{"formula": "Sc3Sb2Al(10-13) slab", "sg": "P-3m1", "xc": "ML-r2SCAN", "surface energy γ [J/m²]": 0.9}
{"formula": "Fe7MgO8(11-20) slab", "sg": "P-6m2", "xc": "ML-r2SCAN", "surface energy γ [J/m²]": 1.0}
{"formula": "Sn6Mg5(0 1 0) slab", "sg": "Immm", "xc": "ML-r2SCAN", "surface energy γ [J/m²]": 0.4}
{"formula": "Ir5Ga(1 1 1) slab", "sg": "Cmmm", "xc": "ML-r²SCAN+rVV10", "surface energy γ [J/m²]": 2.8}
{"formula": "Ag3As2O7(1 1 0) slab", "sg": "P21/c", "xc": "ML-r2SCAN", "surface energy γ [J/m²]": 0.4}
{"formula": "Sr2Pd5As4", "sg": "Fmmm", "case": "(010) surface", "xc": "ML-r2SCAN", "surface energy γ [J/m²]": 0.7}
{"formula": "Th6Si3SnGe2(0 0 1) slab", "sg": "I4mm", "xc": "ML-r²SCAN+D4", "surface energy γ [J/m²]": 1.0}
{"formula": "ScFe", "sg": "Pm-3m", "case": "(110) surface", "xc": "ML-r²SCAN+rVV10", "surface energy γ [J/m²]": 1.5}